## RhSn on ZnSe(110)
ML-r2SCAN results
interface energy: 1.1 J/m²

## Nb3Au on a BAs (001) substrate
ML-r2SCAN results
interface energy: 0.9 J/m²

## BeAu on an AlGaN2 (0001) substrate
ML-r2SCAN results
interface energy: 0.0 J/m²

## ScGa on a GaN (0001) substrate
ML-r2SCAN results
interface energy: -0.2 J/m²

## Lu3Si5 on a 3C-SiC (001) substrate
ML-r2SCAN results
interface energy: 1.7 J/m²

## Nb3Sn on α-Ga2O3(0001)
ML-r2SCAN results
interface energy: -0.6 J/m²

## Ca2In on a Si (111) substrate
ML-r2SCAN results
interface energy: 0.1 J/m²

## Cr3Si on an InGaP2 (001) substrate
ML-r2SCAN results
interface energy: 1.6 J/m²

## Zr5Ge3 on an AlP (110) substrate
ML-r2SCAN results
interface energy: 0.6 J/m²

## Cr3Ga on a ZnO (0001) substrate
ML-r2SCAN results
interface energy: 1.5 J/m²

## ScGa3 on a ZnS (110) substrate
ML-r2SCAN results
interface energy: -0.1 J/m²

## ZrB12 on a SiGe (001) substrate
ML-r2SCAN results
interface energy: 1.4 J/m²

## FeNi on a Si (110) substrate
ML-r2SCAN results
interface energy: 1.0 J/m²

## MgIr2 on a GaN (0001) substrate
ML-r2SCAN results
interface energy: 1.3 J/m²

## MoIr3 on an InP (001) substrate
ML-r2SCAN results
interface energy: 1.0 J/m²

## PdAs2 on a β-Ga2O3 (100) substrate
ML-r2SCAN results
interface energy: 1.7 J/m²

## TaRu on a ZnO (000-1) substrate
ML-r2SCAN results
interface energy: -1.3 J/m²

## Mo2C on a Ge (001) substrate
ML-r2SCAN results
interface energy: 1.6 J/m²

## Pt3In on CdS(0001)
ML-r2SCAN results
interface energy: 0.7 J/m²

## PtSn on an In2AsP (001) substrate
ML-r2SCAN results
interface energy: 0.8 J/m²

## ErS on an InGaAs2 (001) substrate
ML-r2SCAN results
interface energy: 0.1 J/m²

## Nb3Sn on a GaN (10-10) substrate
ML-r2SCAN results
interface energy: 1.1 J/m²

## La on an AlP (001) substrate
ML-r2SCAN results
interface energy: -2.2 J/m²

## VRh on a c-BN (001) substrate
ML-r2SCAN results
interface energy: 3.3 J/m²

## Nb3Pb on an InAlAs2 (001) substrate
ML-r2SCAN results
interface energy: 0.4 J/m²

## MgRh on an AlGaN2 (10-10) substrate
ML-r2SCAN results
interface energy: 1.5 J/m²

## NbIr on a N-terminated diamond (001) substrate
ML-r2SCAN results
interface energy: 3.0 J/m²

## PdGa5 on Ge(001)
ML-r2SCAN results
interface energy: 0.5 J/m²

## Er5Ga3 on a Cd2SeTe (110) substrate
ML-r2SCAN results
interface energy: -1.5 J/m²

## NbRh3 on Si(111)
ML-r2SCAN results
interface energy: -1.1 J/m²

## Zr2Cu on a Ge (001) substrate
ML-r2SCAN results
interface energy: -1.1 J/m²

## ScB2 on a Ge (110) substrate
ML-r2SCAN results
interface energy: 1.1 J/m²